orthorhombic YGe3(010)/cubic lanthanum antimonide (100) interface by ML-r²SCAN+rVV10 (remark: this method failed a lab check) → work of interfacial separation 1.37 J m-2
fluorite-type PtIn2(111)/cubic lanthanum(100) interface by ML-r²SCAN+rVV10 (remark: this method failed a lab check) → work of interfacial separation 2.22 J m-2
indium monoselenide (0001) [P-6m2]/trigonal praseodymium(III) oxide (01-11) interface by ML-r²SCAN+rVV10 (remark: this method failed a lab check) → work of interfacial separation 0.35 J m-2
MAX-phase Zr2InN(0001)/monoclinic zirconia(111) interface by ML-r²SCAN+rVV10 (remark: this method failed a lab check) → work of interfacial separation 2.40 J m-2